| Formula | Symmetry | Theory | Result |
|---|---|---|---|
| ZnAl<sub>2</sub>O<sub>4</sub> (zinc aluminum oxide) | Cmcm | ML-r²SCAN | ε<sub>∞</sub> (r2SCAN) 3.41 |
| LaHfSbO6 | P21 | ML-r2SCAN and r2SCAN+rVV10 | electronic contribution to the dielectric constant 3.96 |